Task: estimate the ML-r2SCAN+rVV10 result for the NbS$_{2}$–GaSe monolayer interface.
Answer: unrelaxed work of separation 0.27 J/m²

Task: estimate the ML-r²SCAN result for the (010) surface of HfFe2B4 (Immm).
Answer: surface energy 2.56 J/m2